Rough figures, taken from calculations and perturbed at random

compound; system; method; trap depth Ec − Et (1+/2+) [eV]
α-aluminum oxide; Zn substituting for Al paired with Ge substituting for Al; approximate HSE06; 8.31